To the reader: each result here is what a machine-learned model estimates the named functional would give, not a calculation or measurement. Some random noise has been added.

Surrogate HSE06 predicts the pair binding energy (neutral pair from neutral constituents, isolated defects minus complex) for the C-Ca pair (C(O)–Ca(Zr)) in monoclinic ZrO2 (P2_1/c, No. 14) to be 2.31 eV.
We consider Se on S's site next to interstitial Zr in zinc-blende ZnS (F-43m), for which the surrogate HSE06 binding energy (positive if they attract) (between neutral defects) is 1.0 eV.
For a vacant Zn site adjacent to Zn-site C in ZnTe (zinc telluride), surrogate HSE06 gives the binding energy of the complex for neutral defects (positive if bound) as 2.0 eV.
In the surrogate HSE06 description of P on O's site next to interstitial Au in monoclinic HfO2 (P21/c), the binding energy (positive if they attract) (between neutral defects) is 2.0 eV.
In the surrogate HSE06 description of v_{Ga}–Zn_{i} in CuAu-type In0.5Ga0.5As (an ordered alloy), the binding energy (positive if they attract) (between neutral defects) is 3.8 eV.
Question: For B on Zn's site next to Br on Te's site in cubic ZnTe, what is the binding energy (positive if they attract) (between neutral defects) in surrogate HSE06? Answer: about 0.3 eV.
With the surrogate HSE06 functional, the E_bind (neutral defects, energy released on pairing) for the Br_Te–Cu_i center in cubic ZnTe works out to 0.53 eV.
